Surrogate-model predictions

Calculations on the nearest-neighbour pair of Pd on the Si sublattice and one Ge atom in place of a host Si atom in diamond cubic Si [Fd-3m] with ML-HSE06 yield a binding energy of the complex formed via Ge_Si(0) + Pd_Si(0) → Ge_Si–Pd_Si(0) of 0.1 eV. With surrogate HSE06, we obtain for Ca on Ga's site next to Cl on P's site in zinc-blende GaP a binding energy (positive if they attract) (between neutral defects) of 2.57 eV. With surrogate HSE06, we obtain for carbon replacing a silicon atom paired with an extra, interstitial iron atom in α-quartz SiO2 a binding energy (positive if they attract) (between neutral defects) of 0.87 eV. With ML-predicted HSE06, we obtain for one Li atom in an interstitial position paired with Na at an interstitial site at nearest-neighbour distance in HfO2 [Pca21] a binding energy (positive if they attract) (Li_i(-1) + Na_i(-1) → Li_i–Na_i(-2)) of 0.45 eV. Calculations on Cd on Zn's site next to interstitial Te in zinc-blende ZnTe with ML-HSE06 yield a binding energy (positive if they attract) (Fermi level at mid-gap) of 0.14 eV. Calculations on a complex of Si at a site normally held by O and Sc at a site normally held by Al at nearest-neighbour separation in theta-Al2O3 with ML-HSE06 yield a pair binding energy at total charge -1 of 0.23 eV. With surrogate HSE06, we obtain for one Ag atom in place of a host Ge atom in the first coordination shell of a single N interstitial in rutile GeO2 a defect-pair binding energy for Ag_Ge(-3) + N_i(0) → Ag_Ge–N_i(-3) of 0.33 eV. Calculations on the O_i defect as a nearest neighbour of Li at an interstitial site in wurtzite GaN with estimated HSE06 yield a binding energy in the neutral charge state of 1.1 eV. Calculations on Al on C's site next to Ge on Si's site in 3C-SiC [F-43m] with surrogate HSE06 yield a binding energy, neutral complex from neutral partners of 0.13 eV. Calculations on Si on Zr's site next to interstitial Ni in monoclinic ZrO2 with ML-predicted HSE06 yield a stabilization energy of the pair in Si_Zr(0) + Ni_i(0) → Si_Zr–Ni_i(0) of 1.22 eV. Calculations on Ge on B's site next to Zr on B's site in zinc-blende BN with ML-predicted HSE06 yield a binding energy for Ge_B(-1) + Zr_B(-1) → Ge_B–Zr_B(-2) of 1.38 eV. With estimated HSE06, we obtain for the O_N-Fe_i complex in wurtzite AlN a pair binding energy (O_N(+1) + Fe_i(0) → O_N–Fe_i(+1)) of 0.3 eV. With ML-HSE06, we obtain for Al on C's site next to Bi on C's site in diamond (C) a binding energy (positive if they attract) (between neutral defects) of 3.76 eV. Calculations on Nb substituting for Ga paired with an extra, interstitial Li atom in ZB GaAs with ML-HSE06 yield an energy gain upon Nb_Ga(+1) + Li_i(+1) → Nb_Ga–Li_i(+2) of -0.22 eV. With surrogate HSE06, we obtain for Sr replacing a Ga atom paired with a N interstitial in CuAu-I ordered InGaAs2 (an ordered alloy) a neutral complex dissociation energy of 0.87 eV. Calculations on the B_Hf-O_i pair in HfZrO4 [Pc] (an ordered alloy) with ML-predicted HSE06 yield a complex binding energy for total charge 0 of 1.31 eV.